Machine-learning estimates, not calculations

HfO2 [Pca21], Br hopping via vacancies, polar orthorhombic, on O's site, paired with a vacancy of O, charge +1 by ML-HSE06 => migration barrier 2.85 eV
Si [Fd-3m], La_Si + V_Si complex, q = -2, diamond-cubic by ML-estimated HSE06 => energy barrier for diffusion (excluding formation) 2.61 eV
rutile GeO2, Lu(Ge) diffusing via V(Ge) [-5] by surrogate r2SCAN => long-range migration barrier 2.68 eV
wurtzite ZnO, Ru on interstitial sites, q = +4 by surrogate HSE06 => migration barrier 1.53 eV
rhombohedral yttrium oxyfluoride, migration of the vanadium interstitial, q=+3 by surrogate r2SCAN meta-GGA => migration barrier 2.05 eV
ZnS [F-43m], substitutional F on the S sublattice diffusing with a S vacancy, q = +1, zinc-blende by ML-r2SCAN => migration energy 2.48 eV
InP [F-43m], interstitial Al diffusion, zinc-blende, charge +1 by surrogate HSE06 => migration energy 1.2 eV
BAs [F-43m], Ti interstitial [+4], zinc-blende by surrogate HSE06 => kinetic barrier to long-range diffusion 2.81 eV
Co [P63/mmc], Sb hopping via vacancies, hcp, on Co's site, paired with a vacancy of Co by ML-estimated r2SCAN => migration barrier 0.91 eV
Al2O3, Zn in interstitial configuration [0], corundum by ML-predicted r2SCAN => migration enthalpy 1.47 eV
NiSi [Pnma], W_Ni-V_Ni pair, orthorhombic by estimated r2SCAN => migration barrier 2.53 eV
SiGe [F-43m], Y_int in the +3 charge state, ordered zinc-blende by estimated HSE06 => rate-limiting migration barrier 1.67 eV
TiO2 [P42/mnm], interstitial Ni atoms in charge state 0, rutile by surrogate r2SCAN => migration barrier 0.44 eV
YF3, interstitial Sb atoms [+1], orthorhombic by surrogate HSE06 => energy barrier for diffusion (excluding formation) 0.85 eV
zinc-blende ZnSe, C_Se bound to a nearest-neighbour Se vacancy, q = -2 by ML-estimated r2SCAN => migration enthalpy 2.28 eV
Ga2O3, Re_Ga–V_Ga complex [-4], β-phase by surrogate r2SCAN => migration barrier 2.35 eV
ZrSiO4, Ta in interstitial configuration, q = +3, zircon-type by surrogate r2SCAN => diffusion barrier 0.6 eV
CaF2 [Fm-3m], Cr in interstitial configuration in charge state +1, fluorite-type by ML-predicted r2SCAN => migration energy 1.84 eV
C [Fd-3m], substitutional H on the C sublattice diffusing with a C vacancy in charge state +1, diamond-cubic by ML-estimated HSE06 => migration barrier 3.34 eV
Cu2O, interstitial Ru atom [+2], cuprite by surrogate r2SCAN => hopping barrier for long-range diffusion 1.07 eV
Ge [Fd-3m], Fe migration by the interstitial mechanism, diamond-cubic, charge +2 by ML-r2SCAN => migration energy 0.4 eV
BeO, O-site P with an adjacent O vacancy in the -1 charge state, wurtzite by estimated HSE06 => energy barrier for diffusion (excluding formation) 5.13 eV
ZnTe [F-43m], mobile interstitial Sb in charge state +1, zinc-blende by ML-HSE06 => hopping barrier for long-range diffusion 0.64 eV
AlAs [F-43m], substitutional Ga on the As sublattice diffusing with a As vacancy [-1], zinc-blende by ML-predicted r2SCAN => activation energy for migration 2.58 eV